Output of a DFT surrogate (not calculations):

| Formula | Method | Remark | Result |
|---|---|---|---|
| Ga0.625In0.375Sb/AlSb heterojunction, (110) orientation, at the in-plane lattice constant of Al0.375Ga0.625Sb | ML-HSE06 + spin-orbit coupling | this method failed a lab check | valence band step from AlSb to In0.375Ga0.625Sb 0.59 eV |
| GaSb0.0625As0.9375/Si0.59375Ge0.28125Sn0.125 heterojunction, (001) orientation, at the in-plane lattice constant of GaAs | ML-HSE06 + spin-orbit coupling | this method failed a lab check | valence band step from Si0.59375Ge0.28125Sn0.125 to GaAs0.9375Sb0.0625 -0.14 eV |
| In0.5625Al0.0625Ga0.375As/AlSb0.3125As0.6875 heterojunction, (001) orientation, at the in-plane lattice constant of In0.75Ga0.25P | ML-HSE06 + spin-orbit coupling | this method failed a lab check | valence band step from AlAs0.6875Sb0.3125 to In0.5625Al0.0625Ga0.375As 0.14 eV |
| GaP0.5625As0.4375/GaP0.375As0.625 heterojunction, (001) orientation, at the in-plane lattice constant of ZnSe | ML-HSE06 + spin-orbit coupling | this method failed a lab check | valence band step from GaAs0.625P0.375 to GaAs0.4375P0.5625 -0.06 eV |
| In0.5Al0.5As/InP on GaSb(001) | ML-HSE06 + spin-orbit coupling | this method failed a lab check | valence band step from InP to In0.5Al0.5As 0.13 eV |
| InP0.875As0.125/In0.875Al0.125As0.25P0.75 heterojunction, (001) orientation, at the in-plane lattice constant of InP | ML-HSE06 + spin-orbit coupling | this method failed a lab check | valence band step from In0.875Al0.125As0.25P0.75 to InAs0.125P0.875 0.01 eV |
| In0.125Al0.3125Ga0.5625Sb/Ga0.5Al0.5Sb heterojunction, (001) orientation, at the in-plane lattice constant of InP | ML-HSE06 + spin-orbit coupling | this method failed a lab check | valence band step from Al0.5Ga0.5Sb to In0.125Al0.3125Ga0.5625Sb 0.15 eV |
| In0.6875Ga0.3125As0.5625Sb0.4375/InAs0.8125Sb0.1875 on In0.625Ga0.375As0.5625Sb0.4375(001) | ML-HSE06 + spin-orbit coupling | this method failed a lab check | valence band step from InAs0.8125Sb0.1875 to In0.6875Ga0.3125As0.5625Sb0.4375 0.14 eV |
| Al0.0625Ga0.9375As0.5625Sb0.4375/In0.125Al0.4375Ga0.4375Sb heterojunction, (001) orientation, at the in-plane lattice constant of InAs | ML-HSE06 + spin-orbit coupling | this method failed a lab check | valence band step from In0.125Al0.4375Ga0.4375Sb to Al0.0625Ga0.9375As0.5625Sb0.4375 -0.03 eV |
| InAs/In0.4375Al0.5625Sb on GaSb(001) | ML-HSE06 + spin-orbit coupling | this method failed a lab check | valence band step from In0.4375Al0.5625Sb to InAs -0.51 eV |
| Ge0.875Sn0.125/GaAs on Si0.5Ge0.5(001) | ML-HSE06 + spin-orbit coupling | this method failed a lab check | valence band step from GaAs to Ge0.875Sn0.125 0.85 eV |
| Ga0.375In0.625P/GaAs heterojunction, (001) orientation, at the in-plane lattice constant of InP | ML-HSE06 + spin-orbit coupling | this method failed a lab check | valence band step from GaAs to In0.625Ga0.375P -0.46 eV |
| Ga0.75Al0.25As/Ga0.375Al0.625As heterojunction, (110) orientation, at the in-plane lattice constant of InAs0.4375P0.5625 | ML-HSE06 + spin-orbit coupling | this method failed a lab check | valence band step from Al0.625Ga0.375As to Al0.25Ga0.75As 0.19 eV |
| Hg0.125Cd0.875S0.625Se0.375/Ga0.0625Al0.9375Sb heterojunction, (001) orientation, at the in-plane lattice constant of CdSe | ML-HSE06 + spin-orbit coupling | this method failed a lab check | valence band step from Al0.9375Ga0.0625Sb to Hg0.125Cd0.875S0.625Se0.375 -1.27 eV |
| GaAs/Al0.625Ga0.375As0.8125Sb0.1875 heterojunction, (001) orientation, at the in-plane lattice constant of Zn0.625Cd0.375Se | ML-HSE06 + spin-orbit coupling | this method failed a lab check | valence band step from Al0.625Ga0.375As0.8125Sb0.1875 to GaAs 0.19 eV |
| InP/In0.375Al0.5625Ga0.0625As0.125P0.875 heterojunction, (110) orientation, at the in-plane lattice constant of CdSe0.8125Te0.1875 | ML-HSE06 + spin-orbit coupling | this method failed a lab check | valence band step from In0.375Al0.5625Ga0.0625As0.125P0.875 to InP -0.02 eV |